Calculated results with some random noise added

[approximate HSE06] monoclinic hafnium oxide (P2₁/c, No. 14), La–Lu defect pair (La_Hf–Lu_Hf) (remark: the host may rearrange around La_Hf–Lu_Hf(+1); the host may rearrange around La_Hf(+1)): pairing energy for La_Hf⁺ + Lu_Hf⁰ -> (La_Hf–Lu_Hf)⁺ (energy cost of separating the pair) = 1.4 eV